formula  symmetry  case  theory  ΔEf [eV]
Ba6Pt2P  C2/m  neutral Ba vacancy, Ba-rich  ML-DFT-r2SCAN  1.76
Ca3La2O6  #139  neutral missing Ca atom (v_Ca), calcium-rich environment  ML-DFT-r2SCAN  7.13
BaAl2O4  P63  neutral O vacancy, O-rich  ML-DFT-r2SCAN  6.40
Y2CoVN4  Pmmm  neutral N vacancy, N-rich  ML-DFT-r2SCAN  1.29